Neural-network predictions (not simulated directly)

Crystal, Functional, Remark, Conduction band discontinuity ΔEc (positive if higher in Al0.375Ga0.625As) [eV]
"AlP0.875As0.125–Ga0.625Al0.375As heterointerface, pseudomorphic on In0.125Al0.875As(001)", ML-HSE06 + spin-orbit coupling, this method failed a lab check, 0.5